Estimates for ideal, clean interfaces

crystal; functional; remark; W_sep [J m-2]
tetragonal SnO(001) with an orthorhombic PdS2(001) overlayer; surrogate r2SCAN+rVV10; -; 0.41
orthorhombic PdP2O6(010) with a hexagonal WN(10-10) overlayer; surrogate r2SCAN+rVV10; this method failed a lab check: work of separation; 0.95
hexagonal Nb2AlC(0001) with a tetragonal TiAl3(001) overlayer; surrogate r2SCAN+rVV10; -; 4.74
hexagonal BaAgSb(11-20) with a cubic VH2(110) overlayer; surrogate r2SCAN+rVV10; this method failed a lab check: work of separation; 1.27
Pm-3m SrTiO3(110) on Fm-3m Rb2O(110); surrogate r2SCAN+rVV10; -; 0.74
trigonal SrMg2As2(0001) with a bcc V(111) overlayer; surrogate r2SCAN+rVV10; this method failed a lab check: work of separation; 2.53
TiSi2-type RuAl2(111) with a SiO2(001) (I-42d) overlayer; surrogate r2SCAN+rVV10; -; 2.29
Fm-3m CeO2(110) on Fddd Sc2S3(001); surrogate r2SCAN+rVV10; -; 1.09
hexagonal YCu5(10-10) with a tetragonal MnPd(001) overlayer; surrogate r2SCAN+rVV10; -; 3.23
Fm-3m YH2(111) on Fm-3m Li3Sb(111); surrogate r2SCAN+rVV10; this method failed a lab check: work of separation; 0.77
cubic InSb(110) with a cubic ZnSe2(110) overlayer; surrogate r2SCAN+rVV10; -; 0.98
rhombohedral Al4C3(0001) with a hexagonal LaCu2(10-10) overlayer; surrogate r2SCAN+rVV10; this method failed a lab check: work of separation; 1.66
Au(111)/C54-structured TiSi2(001); surrogate r2SCAN+rVV10; this method has passed no lab check, and failed one on pairs that react; 2.44
orthorhombic NbB(111) with a hexagonal MgB2(10-11) overlayer; surrogate r2SCAN+rVV10; -; 3.32
WC-type MoP(0001) with a tetragonal CuAl2(110) overlayer; surrogate r2SCAN+rVV10; -; 4.24
orthorhombic OsP2(010) with a cubic Fe(100) overlayer; surrogate r2SCAN+rVV10; this method failed a lab check: work of separation; 3.71